Properties predicted by machine learning for possibly hypothetical materials (not calculations).

We ran ML-r2SCAN on V2AlPmTb2O11 (space group No. 43) and found that its maximum piezoelectric strain constant in shear is 4.7 pC/N.